Q: What does ML-DFT (r2SCAN) give for Sn3Ir2NiZn3 (P-62m)?
A: The E-modulus is 136 GPa.